Learned estimates of DFT results for real and hypothetical materials.

When Rh and Ca on each other's sites in Ca3Rh5B2 (P4/mbm) (charge: 0) is calculated with ML-r²SCAN, the energy to exchange two nearby atoms is 3.21 eV.
We ran ML-r²SCAN on O and S on each other's sites in C16H12ClFO3S (P-1) (charge: 0) and found that its energy to exchange two nearby atoms is 4.45 eV.
When paired Nb-on-Be and Be-on-Nb antisites in Ba₃BeNb₂O₉ (P3̄m1, trigonal) (charge: 0) is calculated with ML-r²SCAN, the energy to exchange two nearby atoms is 1.45 eV.
When Ir and Ni on each other's sites in NiIr3 (Pm-3m) (charge: 0) is calculated with ML-r²SCAN, the energy to exchange two nearby atoms is 0.14 eV.